Task: estimate the ML-DFT (r2SCAN) result for Y2FeRh4C4 [I4/m].
Answer: elastic modulus c13 137 GPa

Q: What does ML-r2SCAN+rVV10 give for rhombohedral Bi₃TlSe₆ [R3m]?
A: The elastic modulus c13 is 20 GPa.

Task: estimate the ML-DFT (r2SCAN) result for orthorhombic La₄Au₃Zn [Pmm2].
Answer: elastic modulus c13 52 GPa

Q: What does ML-r2SCAN+rVV10 give for Mn2Se3O [Amm2]?
A: The elastic modulus c13 is 19 GPa.

Q: What does ML-DFT (r2SCAN) give for tetragonal Ca₂PdAl₇ [P4mm]?
A: The elastic modulus c13 is 50 GPa.

Q: What does ML-DFT (r2SCAN) give for trigonal YRuCu₂Zr₂ [P3̄m1]?
A: The elastic modulus c13 is 77 GPa.

Q: What does ML-DFT (r2SCAN) give for Ti4VSc3 [P4/mmm]?
A: The elastic modulus c13 is 62 GPa.

Task: estimate the ML-DFT (r2SCAN) result for trigonal Hf₅S₈ [P3̄m1].
Answer: elastic modulus c13 37 GPa

Q: What does ML-r2SCAN+rVV10 and r2SCAN give for triclinic Al₃Zn₃Sb₅PtS₇ [P1]?
A: The elastic modulus c13 is 36 GPa.

Q: What does ML-r2SCAN+rVV10 give for monoclinic Zn₂As₂Se₆ [P2₁/c]?
A: The elastic modulus c13 is 15 GPa.

Task: estimate the ML-DFT (r2SCAN) result for Rb5La4Ge4O16F [I-4].
Answer: elastic modulus c13 54 GPa

Task: estimate the ML-DFT (r2SCAN) result for rhombohedral Sc₈Pb₃ [R3̄m].
Answer: elastic modulus c13 30 GPa

Task: estimate the ML-DFT (r2SCAN) result for HfTi2Sb [Cmcm].
Answer: elastic modulus c13 101 GPa

Q: What does ML-DFT (r2SCAN) give for Ca5Sc12Zn2Ni18 [R-3m]?
A: The elastic modulus c13 is 59 GPa.

Q: What does ML-r2SCAN+U+rVV10 give for TlMoWO2F7 [Cc]?
A: The elastic modulus c13 is 18 GPa.

Task: estimate the ML-DFT (r2SCAN) result for monoclinic Ge₂Mn₃Si [C2/m].
Answer: elastic modulus c13 37 GPa

Task: estimate the ML-DFT (r2SCAN) result for tetragonal YAl₃Ni₃₁B₂₅ [I4/mmm].
Answer: elastic modulus c13 164 GPa

Task: estimate the ML-DFT (r2SCAN) result for orthorhombic La₂YTaO₇ [Imma].
Answer: elastic modulus c13 112 GPa

Task: estimate the ML-DFT (r2SCAN) result for monoclinic SrSc₃GaPd₈ [C2/m].
Answer: elastic modulus c13 77 GPa

Q: What does ML-DFT (r2SCAN) give for triclinic Co₃PtMn₄ [P1̄]?
A: The elastic modulus c13 is 93 GPa.

Task: estimate the ML-DFT (r2SCAN) result for tetragonal BaZr₉Ga₃GeC₃ [I4̄2d].
Answer: elastic modulus c13 57 GPa

Task: estimate the ML-DFT (r2SCAN) result for orthorhombic Ca₃Rh₄Ge₁₆ [Pmm2].
Answer: elastic modulus c13 61 GPa

Q: What does ML-DFT (r2SCAN) give for hexagonal Y₃TiAl₃Ge₂ [P6̄2m]?
A: The elastic modulus c13 is 56 GPa.

Q: What does ML-r2SCAN+rVV10 give for C12H32Te2Si4 [P21]?
A: The elastic modulus c13 is 3 GPa.